Properties predicted by machine learning for real and hypothetical materials

monolayer ZrS2 on ZrSiTe
functional: ML-r²SCAN+rVV10
unrelaxed work of separation: 0.26 J/m²

gallium arsenide with an a-Y₂O₃ overlayer
functional: ML-r²SCAN with hybrid band edges
remark: a learned potential made the glass; this method failed a lab check
electron barrier: 1.66 eV

Be2SiSe4 (I-4), carriers: both
functional: ML-HSE06 with spin-orbit coupling where it matters, averaged at 300 K, over all directions
mean hole mass in HSE06: 0.59 mₑ

YSr₂SbO₆ (#167), substitutional tellurium on the oxygen site
functional: ML-DD-RSH-CAM
remark: further charges may be stable
transition level above valence band (0/-1): 5.67 eV